Estimated by a model fitted to DFT

At the ML-predicted r2SCAN+rVV10 level, Ni(111) on top of TaN-terminated Ta2N(−12−11) (ε-Fe2N structure) (remark: this method has passed no lab check, and failed one on pairs that react) shows a work of separation of 4.43 J/m².
At the ML-predicted r2SCAN+rVV10 level, Fm-3m ThP(100) on Fd-3m ZrW2(100) shows a work of separation of 2.88 J/m².
At the ML-predicted r2SCAN+rVV10 level, HfMo2(100)/Cu2SnTe3(101) shows a work of separation of 3.04 J/m².
According to ML-predicted r2SCAN+rVV10, Ir2Si(010)/K(100) has a work of separation of 1.52 J/m².
According to ML-predicted r2SCAN+rVV10, WC(11-20)/Hf3AlN(001) has a work of separation of 4.23 J/m².
According to ML-predicted r2SCAN+rVV10, Pmmn TaNi3(010) on Pm-3m TiRe(111) has a work of separation of 5.81 J/m².
According to ML-predicted r2SCAN+rVV10, Pm-3m PrB6(111) on Pm-3m TmAu(111) has a work of separation of 2.1 J/m².
According to ML-predicted r2SCAN+rVV10, TiW(100) [bcc (100)]/VP(10-10) has a work of separation of 4.22 J/m².
According to ML-predicted r2SCAN+rVV10, V2C(010)/CaCO3(0001) (remark: this method failed a lab check: work of separation) has a work of separation of 1.38 J/m².
According to ML-predicted r2SCAN+rVV10, Pm-3m CoAl(110) on P63/mmc YSF(10-10) (remark: this method failed a lab check: work of separation) has a work of separation of 1.05 J/m².
At the ML-predicted r2SCAN+rVV10 level, Sn(110)/RbN3(112) (remark: this method failed a lab check: work of separation) shows a work of separation of 0.25 J/m².
According to ML-predicted r2SCAN+rVV10, Ag(110)/Mo3Ga(111) has a work of separation of 2.89 J/m².
According to ML-predicted r2SCAN+rVV10, Al(001) on top of TiO2(110) (brookite structure) (remark: this method failed a lab check: a work of adhesion's change between two substrates) has a work of separation of 1.14 J/m².
At the ML-predicted r2SCAN+rVV10 level, ErMg(110)/Ti5Te4(100) shows a work of separation of 1.46 J/m².
According to ML-predicted r2SCAN+rVV10, MgAu(100)/Mo3Ga(100) has a work of separation of 2.99 J/m².
At the ML-predicted r2SCAN+rVV10 level, Gd2BiO2(101)/Ru7B3(10-10) shows a work of separation of 2.35 J/m².
At the ML-predicted r2SCAN+rVV10 level, TiW(100) [bcc (100)]/Re(10-10) shows a work of separation of 4.99 J/m².
According to ML-predicted r2SCAN+rVV10, InTe(111)/LiZn(111) has a work of separation of 1.4 J/m².
According to ML-predicted r2SCAN+rVV10, Ca(100)/ThRh3(110) has a work of separation of 3.09 J/m².
According to ML-predicted r2SCAN+rVV10, PtSi(100)/GeS(100) (remark: this method failed a lab check: work of separation) has a work of separation of 1.12 J/m².
At the ML-predicted r2SCAN+rVV10 level, ZrGe2(010)/LiGa(111) shows a work of separation of 1.42 J/m².
At the ML-predicted r2SCAN+rVV10 level, Ag3Sn(001)/tetragonal YSi2(101) shows a work of separation of 1.76 J/m².
At the ML-predicted r2SCAN+rVV10 level, AlF3(11-20)/RbPrSe2(10-11) shows a work of separation of 0.5 J/m².
At the ML-predicted r2SCAN+rVV10 level, HfH2(112)/Fe2B(101) shows a work of separation of 3.44 J/m².
At the ML-predicted r2SCAN+rVV10 level, YZn(110)/Ta(110) shows a work of separation of 3.24 J/m².
At the ML-predicted r2SCAN+rVV10 level, TaNi3(001)/monoclinic MoO2(100) shows a work of separation of 2.2 J/m².
According to ML-predicted r2SCAN+rVV10, AuSn4(010)/TaSi2(10-10) has a work of separation of 2.1 J/m².
At the ML-predicted r2SCAN+rVV10 level, Re(0001) on BaO(001) (rock salt structure) (remark: this method failed a lab check: a work of adhesion's change between two substrates) shows a work of separation of 1.18 J/m².
At the ML-predicted r2SCAN+rVV10 level, TbZn(110)/Ir3Si(001) shows a work of separation of 4.46 J/m².
According to ML-predicted r2SCAN+rVV10, Cmcm LaRh(010) on Pnnm OsP2(101) (remark: this method failed a lab check: work of separation) has a work of separation of 3 J/m².
At the ML-predicted r2SCAN+rVV10 level, CoGa3(111)/PdAs2(111) shows a work of separation of 2.31 J/m².
At the ML-predicted r2SCAN+rVV10 level, LaMg(110)/Zr3Te(110) shows a work of separation of 2.37 J/m².